ML-r²SCAN gives La3Ag3In in C2/m, no. 12 a spectral reflectance R(λ) at 550 nm of 56.4 %.
ML-r²SCAN gives Gd32Al3In8N21 in P3m1, no. 156 a spectral reflectance R(λ) at 550 nm of 40.0 %.
ML-r²SCAN gives La2Rh4PdAs3 in P-4m2, no. 115 a spectral reflectance R(λ) at 550 nm of 49.0 %.
ML-r²SCAN gives Al2V4As2Pd21F in Pm, no. 6 a spectral reflectance R(λ) at 550 nm of 59.0 %.
ML-r²SCAN gives Mg2Co5GeSi2 in P4/mbm, no. 127 a spectral reflectance R(λ) at 550 nm of 48.4 %.
ML-r²SCAN gives Mg2Pt3Zn2 in C2/m a spectral reflectance R(λ) at 550 nm of 60.6 %.
ML-r²SCAN gives SrMn2B2N in I4/mmm, no. 139 a spectral reflectance R(λ) at 550 nm of 44.4 %.
ML-r²SCAN predicts that V2NiPt5 in Pmn21, no. 31 has a spectral reflectance R(λ) at 550 nm of 65.3 %.
ML-r²SCAN gives Ca3Cu2Au4 in C2/m, no. 12 a spectral reflectance R(λ) at 550 nm of 54.4 %.
ML-r²SCAN predicts that ScBiMo2O2 in P3m1, no. 156 has a spectral reflectance R(λ) at 550 nm of 51.3 %.
ML-r²SCAN gives ordered Sr0.5Ca0.5RuSi2 in Pm, no. 6 a spectral reflectance R(λ) at 550 nm of 40.9 %.
ML-r²SCAN predicts that Zr3Zn4Sn8Sb2 in P-6m2 has a spectral reflectance R(λ) at 550 nm of 64.4 %.
ML-r²SCAN gives Ni8RuTe8 in Fm-3m, no. 225 a spectral reflectance R(λ) at 550 nm of 54.2 %.
ML-r²SCAN predicts that Al8ZnIr8Au in I4/mmm, no. 139 has a spectral reflectance R(λ) at 550 nm of 47.0 %.
ML-r²SCAN predicts that Mg3NbRh4 in Pmmm, no. 47 has a spectral reflectance R(λ) at 550 nm of 54.5 %.
ML-r²SCAN gives GdScNiIr in F-43m, no. 216 a spectral reflectance R(λ) at 550 nm of 42.0 %.
ML-r²SCAN gives Ta6Co6Be in R-3m, no. 166 a spectral reflectance R(λ) at 550 nm of 58.1 %.
ML-r²SCAN predicts that Tm2ZnPtAu4 in P3m1, no. 156 has a spectral reflectance R(λ) at 550 nm of 51.9 %.
ML-r²SCAN predicts that MgPd4Si2 in Cmmm, no. 65 has a spectral reflectance R(λ) at 550 nm of 59.6 %.
ML-r²SCAN predicts that Ba4Sr3Ca2Ge6 in C2/c has a spectral reflectance R(λ) at 550 nm of 45.2 %.
ML-r²SCAN predicts that Hf2ZnN in R-3m has a spectral reflectance R(λ) at 550 nm of 54.3 %.
ML-r²SCAN gives Ba8Ca4Th16Mg3Ga9 in I-42m a spectral reflectance R(λ) at 550 nm of 62.0 %.
ML-r²SCAN gives La2Ag4Al3 in Cmce a spectral reflectance R(λ) at 550 nm of 59.0 %.
ML-r²SCAN gives La2Ni3Cu4Al in P-4m2 a spectral reflectance R(λ) at 550 nm of 60.1 %.